Surrogate-model predictions

tetragonal Ti2N(110)/hexagonal Sm(0001) junction by surrogate r2SCAN+rVV10 → work of separation (WoS) 3.01 J/m²
Im-3m Mo(110) on Fd-3m LuIr2(110) by surrogate r2SCAN+rVV10 → work of separation (WoS) 4.8 J/m²
Pnma PtSi(101) on P-6m2 MoC(10-11) by surrogate r2SCAN+rVV10 → work of separation (WoS) 3.16 J/m²
rock-salt InTe(100)/L10 MnPt(001) junction by surrogate r2SCAN+rVV10 → work of separation (WoS) 2.24 J/m²